1. CuMg2InSe4 (I-42m): ML-GW (G0W0@HSE06) predicted VBM–CBM gap 2.07 eV
2. Li (110)/TiO2-terminated SrTiO3 (001): ML-r2SCAN+rVV10 (remark: this method failed a lab check) work of separation 2.05 J/m²
3. Ba2CaLaS4 (P2/m): ML-PBEsol + spin-orbit coupling electrical resistivity at 300 K 26.4 μΩ·cm
4. digallium pentatelluride (I4/m), at 300 K: ML-r2SCAN+rVV10 κ_lat without phonon-isotope scattering 3.3 W m⁻¹ K⁻¹
5. Fe4Ni5 (P4/mmm), (212) surface: an ML model of the study of adsorption in HSE06+D4 (starting from r2SCAN+rVV10's structures) CO adsorption energy (HSE06+D4) -1.88 eV
6. tin monosulfide (Pnma), P_{S} defect: ML-HSE06 (remark: further charges may be stable) (+/0) thermodynamic transition level above the valence band edge 0.02 eV
7. Ra4MoWN6 (P21/m): ML-r2SCAN static dielectric constant ε0 18.8
8. palladium diphosphide (Pa-3): ML-r2SCAN αV/3 at 300 K 6.4 ppm/°C
9. Ag2SbZn3 (P212121): ML-HSE06 predicted VBM–CBM gap 0.00 eV
10. VZnFe2Ir4 (I4122): ML-r2SCAN ΔEf -0.31 eV per atom
11. CuNbO3 (R3c): ML-HSE06 (remark: without LO-TO splitting) highest-frequency Γ mode without LO–TO splitting 861 cm-1
12. amorphous WSbTe (atomic ratio W:Sb:Te = 37:21:42): ML-r2SCAN with HSE06's shift (remark: a learned potential made the glass; this method failed a lab check) predicted Tauc-plot optical bandgap 1.37 eV